Estimates, from a fitted model

Each compound, then its ML-estimated direct band-gap energy [electron-volts]
(SnH3OH3)3Cu2Cl9: 3.09
B6Sb: 3.05
P3RhSi3: 1.79
O3S2Sr: 4.96
SrN0.4C0.6: 2.27
FeH2 (iron(II) hydride): 2.90
Cr4Al2O15: 2.88
Ge0.93Sn0.07 (Fd-3m): 0.62
In2NiSe4: 1.11
InSbTe3: 0.52
monoclinic BrHg2O (C2/c): 2.34
orthorhombic In0.24Sn0.76S (Pnma): 1.50
Ba0.02Ca0.98H2O2: 6.35
Mg0.78Sr0.22TiO3: 4.09
BaN2Ti: 1.85
H8N10Sr5Zr3: 2.95